Estimates, from a fitted model

Table. ML-estimated melting temperature T_m [K].
F₂H | 117
In₉La₂₆Rh₈ | 1105
Bi₁₂CeO₂₀ | 1225
LaNdSe₃ | 1842
Rb₃NdBr₄.₈Cl₁.₂ (Fm3̄m) | 1004
La7Al3 | 1111
Cs3Mg2P3C3Se5 | 815
LaRh | 1487
InSn₂ | 444
Ba₄HMo₂N₇ | 1500
CoCr₂Na₆Se₁₀ | 906
AlGe₃Tb | 1088
BaCdPI (P4/nmm) | 1264
LaNaO₂ | 2023
SnTe2 | 842
Bi₂Co₃S₂ | 1053
AsBr3O | 334
Rb3PrI6 | 882
Si6I4O2 | 855
Ag₂MgS₄Sn | 1198
ScGaO3 | 2205
CCl₁₂Y₃ | 643
B₂NiO₆Sr₂ | 1716
NOTm | 1925
Rb₀.₆Cs₂.₄LaBr₆ (Fm3̄m) | 1017
HoTb | 1535
Gd₅O₂₄Tb₁₁ | 2486
C₇FeI₃ (Pnma) | 852
CoGePd | 1218
YC3Cl12 | 365
HfCu | 1423
Br₃F₁₅S₂ | 215